| Compound | Space group | Functional | Distance to the next valence band [eV] |
|---|---|---|---|
| Rb5CsBr6 | R3c | ML-r2SCAN+rVV10 | 0.000 |